{"formula": "N0.39Si0.34H0.27 glass (1.903 g/cm3)", "xc": "ML-r2SCAN+rVV10", "remark": "a learned potential made the glass", "ΔE_f [eV/atom]": -0.7}